Sr3Al2As4 in Pnnm; ML-r2SCAN meta-GGA; C33: 106 GPa
Ag3Cu8Al in R3m; ML-r2SCAN meta-GGA; C33: 220 GPa
Y3Tc2In in Pm; ML-r2SCAN meta-GGA; C33: 118 GPa
Ta1 Ti4 in P21/m; ML-r2SCAN meta-GGA; C33: 174 GPa
Al4 Mg5 in C2/m; ML-r2SCAN meta-GGA; C33: 90 GPa
Au3 In1 Mg4 Sr2 in P-4m2; ML-r2SCAN meta-GGA; C33: 72 GPa
ordered BeTe0.5S0.5 in I-42d; ML-r2SCAN meta-GGA; C33: 129 GPa
Al14 Hf1 La4 Pt2 in P3m1; ML-r2SCAN meta-GGA; C33: 157 GPa